To the reader: each result here is what a machine-learned model estimates the named functional would give, not a calculation or measurement. Some random noise has been added.

If ML-estimated DFT-HSE06 is used for Cu_{i}-H_{i} in rhombohedral LaAlO3 (R-3c, no. 167), the resulting binding energy (positive if they attract) (between neutral defects) is 0.7 eV.
Entry for the cadmium-nickel pair (Cd_{W}–Ni_{W}) in 2H-WSe2 (#194): ML-estimated DFT-HSE06 binding energy (positive if they attract) (between neutral defects) = 0.92 eV.
With exchange and correlation described by ML-estimated r²SCAN+rVV10, the work of separation (relaxed, with the impurity staying on whichever surface gives the lower energy) for the interface between Re (0001) and MoO2 (-101) containing Zr at a dose of 1.4e15 cm^-2 (remark: this method has passed no lab check, and failed one on pairs that react) is about 4.71 J m-2.
For reference, the ML-estimated r²SCAN+rVV10 impurity-modified work of separation for the Pd (001)/Y2SiO5 (-111) stack with 6.6e14 atoms/cm² of Cr between the layers (remark: this method failed a lab check: a work of adhesion's change between two substrates) is 1.72 J m-2.
The ML-estimated DFT-r2SCAN segregation energy per atom (most stable interface position minus a position inside the semiconductor) for a substitutional Sb atom at an interface site in the Eu/Si (001) stack (remark: an idealized interface) is about -4.20 eV.
For the Cu (111)-on-corundum-structured Al2O3 (11-20) interface carrying O at an areal density of 3.7 nm^-2 (remark: this method failed a lab check: a work of adhesion's change between two substrates), the ML-estimated r²SCAN+rVV10 relaxed film-substrate work of separation is about 2.24 J m-2.
Density functional theory with ML-estimated DFT-HSE06 puts the total binding energy (fully separated minus clustered, neutral charge states throughout) for a dopant-vacancy complex of composition Sn3V in diamond-cubic germanium at about 2.0 eV.
Modelling an extra H atom between lattice sites located at the Si (111)/PtGa2 boundary (remark: an idealized interface) with ML-estimated DFT-r2SCAN, one finds that the segregation energy (negative when the best interface site is more stable than a site inside the semiconductor) is -1.24 eV.
ML-estimated DFT-r2SCAN segregation energy (final minus initial energy as the dopant leaves the semiconductor interior for the best interface site) for one vanadium atom in an interstitial position at the Pt2Si/Si (110) interface (remark: an idealized interface): -1.79 eV.
The association energy (positive means attraction) for neutral pair from neutral constituents obtained with ML-estimated DFT-HSE06 for Cr_i-Sc_i in θ-alumina is about 0.96 eV.
Going by ML-estimated DFT-HSE06, the complex binding energy for neutral defects (positive means attraction) for Ge-site Co neighboring Si-site Ni (CoGe–NiSi) in zinc-blende SiGe (an ordered alloy) should be 0.32 eV.
In the ML-estimated DFT-r2SCAN description of a single S interstitial at an interface site in the Pd (fcc)/Si (001) stack (remark: an idealized interface), the interfacial segregation energy is -2.1 eV.
When the In_Al–Taᵢ center in wurtzite aluminium nitride is treated with ML-estimated DFT-HSE06, the pairing energy (> 0 is attractive) for neutral defects is 1.0 eV.
Q: What is the ML-estimated DFT-r2SCAN bulk-to-interface segregation energy for an interface between Mo3Ga and Si (111) containing substitutional N on the Si site (remark: an idealized interface)? A: about -2.2 eV.
Our ML-estimated DFT-HSE06 estimate of the binding energy Eb for neutral pair from neutral constituents (energy cost of separating the pair) for a Ga atom occupying a B lattice site neighboring a vanadium atom occupying a B lattice site in cubic BN (boron nitride) (F-43m) is 0.58 eV.
With the ML-estimated DFT-r2SCAN functional, the energy of segregation (dopant at the optimal interface site minus dopant in the semiconductor) for an extra Na atom between lattice sites placed at the a-In0.9P0.1O1.6-on-Si (001) interface (remark: an idealized interface; a learned potential made the glass) works out to -4.04 eV.
According to ML-estimated DFT-HSE06, the E_bind for neutral defects (positive = bound) for H on O's site next to interstitial S in tetragonal SrTiO3 (I4/mcm) equals 3.0 eV.
